Output of a DFT surrogate for materials that may not exist

Calculations on Mn8Al3VCoCu3 (P4/mmm) with ML-DFT-r2SCAN yield a plasma frequency ωp of 3.97 eV.

Calculations on Zr3B3S (Cmcm) with ML-DFT-r2SCAN yield a plasma frequency ωp of 3.21 eV.

With ML-DFT-r2SCAN, we obtain for La5In4Sn (P4/mmm, #123) a plasma frequency ωp of 3.06 eV.

With ML-DFT-r2SCAN, we obtain for Mg4NiSb (Immm) a plasma frequency ωp of 3.70 eV.

With ML-DFT-r2SCAN, we obtain for Y2Sc4CoSi4Pt3Au2 (Amm2) a plasma frequency ωp of 2.66 eV.

Calculations on InGa9Ni9Sb3Te (Pmmn, #59) with ML-DFT-r2SCAN yield a plasma frequency ωp of 3.96 eV.

Calculations on La8PdPt5 (I-4, #82) with ML-DFT-r2SCAN yield a plasma frequency ωp of 1.96 eV.

Calculations on Sr3NbPd9O20 (Cmmm, #65) with ML-DFT-r2SCAN yield a plasma frequency ωp of 1.51 eV.

With ML-DFT-r2SCAN, we obtain for Tm2Pd4AuAs3 (P-4m2) a plasma frequency ωp of 3.72 eV.

Calculations on Ta2Fe3Ir (P63/mmc, #194) with ML-DFT-r2SCAN yield a plasma frequency ωp of 2.18 eV.

With ML-DFT-r2SCAN, we obtain for Pt12Cu3Ga (P4/mmm) a plasma frequency ωp of 5.24 eV.

Calculations on LaAgCa3 (Cmcm, #63) with ML-DFT-r2SCAN yield a plasma frequency ωp of 2.21 eV.

Calculations on HfAl7V8SiTc7 (P-3m1) with ML-DFT-r2SCAN yield a plasma frequency ωp of 2.56 eV.

Calculations on Sc2Rh3In (I4/mmm, #139) with ML-DFT-r2SCAN yield a plasma frequency ωp of 2.58 eV.

Calculations on ScGe2Al (Amm2, #38) with ML-DFT-r2SCAN yield a plasma frequency ωp of 4.80 eV.

With ML-DFT-r2SCAN, we obtain for Mg3Ag7Zn2 (I4/mmm, #139) a plasma frequency ωp of 7.74 eV.

Calculations on TiV3O9 (C2/c, #15) with ML-DFT-r2SCAN yield a plasma frequency ωp of 1.04 eV.

Calculations on BaYRh2As2 (P-3m1, #164) with ML-DFT-r2SCAN yield a plasma frequency ωp of 4.28 eV.

With ML-DFT-r2SCAN, we obtain for Tb2Ni2In (P4/mbm) a plasma frequency ωp of 3.81 eV.

With ML-DFT-r2SCAN, we obtain for SrRh2Cu3 (Cmcm, #63) a plasma frequency ωp of 3.00 eV.

With ML-DFT-r2SCAN, we obtain for TiFe2Pt3 (Cmmm) a plasma frequency ωp of 4.37 eV.

With ML-r²SCAN+rVV10, we obtain for PdSb5 (Cmmm, #65) a plasma frequency ωp of 6.44 eV.

Calculations on Sr2NiAg3Sn4 (Immm, #71) with ML-DFT-r2SCAN yield a plasma frequency ωp of 4.61 eV.

With ML-DFT-r2SCAN, we obtain for ScTi2Rh3 (P4/mmm, #123) a plasma frequency ωp of 4.31 eV.